Output of a DFT surrogate for real and hypothetical materials (not calculations):

Q: What does ML-r2SCAN give for monoclinic BaAc2F8 (space group C2/m) (remark: without LO-TO splitting)?
A: The highest-frequency Γ mode without LO–TO splitting is 395 cm^-1.

Q: What does ML-r2SCAN+rVV10 give for hexagonal Rb2Ni9Ag11 (space group P63/m)?
A: The formation enthalpy is 0.20 eV per atom.

Task: estimate the ML-r2SCAN+rVV10 with HSE06 band edges result for SrS(100) [Fm-3m] on a BaCu2Se2(100) [Pnma] substrate, lattice match 2.
Answer: valence band step from BaCu2Se2 to SrS -1.29 eV

Q: What does ML-HSE06 give for Pb2TiO3 (space group Cm)?
A: The estimated band gap Eg is 0.00 eV.

Task: estimate the ML-r2SCAN on a learned potential's paths result for O_{i} diffusion in orthorhombic ZnPt2AuO6 (space group Cmmm) (path: the easiest).
Answer: migration energy ΔEm 0.91 eV

Q: What does ML-r2SCAN+rVV10 with HSE06 band edges give for the Al3Sc(111)–Ta2O5(100) (B-type pentoxide type) interface?
A: The n-type Schottky barrier height is 0.58 eV.

Task: estimate the ML-HSE06 result for tetragonal Cs2LaTl2Cl5 (space group I-42m).
Answer: estimated band gap Eg 1.27 eV

Q: What does ML-HSE06 give for the point defect V_{P} in orthorhombic BaCd2P2 (space group Pnma) (remark: further charges may be stable)?
A: The charge-state transition level (0/−) referenced to the VBM is 0.97 eV.

Task: estimate the ML-r2SCAN with HSE06 band edges result for La2Sn5 on a diamond(110) substrate (remark: this method failed a lab check).
Answer: n-type Schottky barrier height 4.12 eV

Q: What does ML-r2SCAN with HSE06's shift give for amorphous Te72Sn16P12 (remark: a learned potential made the glass; this method failed a lab check)?
A: The estimated optical band gap (Tauc) is 0.33 eV.

Task: estimate the ML-r2SCAN+rVV10 result for amorphous Si48Zr28W24 (2.097 g/cm3) (remark: a learned potential made the glass).
Answer: elastic modulus (E) 163 GPa

Q: What does ML-r2SCAN give for the (1 1 0) facet of cubic Ti8ON7 (space group Fm-3m)?
A: The surface energy per unit area is 2.62 J m⁻².

Q: What does ML-r2SCAN with HSE06's shift give for amorphous Nb92La8 oxynitride with 30% N (remark: a learned potential made the glass; this method failed a lab check)?
A: The estimated optical band gap (Tauc) is 3.21 eV.

Task: estimate the ML-r2SCAN+rVV10 with HSE06 band edges result for Fm-3m TbAs(100) on P-4m2 AlGaAs2(112) [zincblende (110)] (remark: this method failed a lab check; 4f levels left out).
Answer: n-type Schottky barrier height 0.99 eV

Q: What does ML-r2SCAN+rVV10 give for monoclinic SbAsSe4 (space group Cm)?
A: The hole effective mass is 0.46 mₑ.

Q: What does ML-r2SCAN+U give for triclinic MnIn2CrO6 (space group P1)?
A: The me* is 3.4 mₑ.